Thanks — so Re₆IrO₂₃ has an ML-estimated formation enthalpy of -1.43 eV/atom, right?

Thanks — so Li₀.₀₁Zn₀.₉Ge₁.₁Ga₀.₉₉N₃ has an ML-estimated fundamental band gap of 2.67 electron-volts, right?

Thanks — so Ge₀.₆₂Sn₀.₃₈Sb₂Te₄ (space group #166) has an ML-estimated lattice parameter c of 39.11 Å, right?

Thanks — so Ba₃MgV₂O₉ has an ML-estimated fundamental band gap of 3.74 electron-volts, right?

Thanks — so SrHf₀.₂₆Ti₀.₇₄O₃ has an ML-estimated static dielectric constant ε_s of 163, right?

Thanks — so EuHgGe₀.₉Sn₀.₁Se₄ has an ML-estimated fundamental band gap of 1.97 electron-volts, right?

Thanks — so HgCu2BaSe4 has an ML-estimated fundamental band gap of 0.80 electron-volts, right?

Thanks — so Nb₃HS₂O₁₂ has an ML-estimated fundamental band gap of 4.33 electron-volts, right?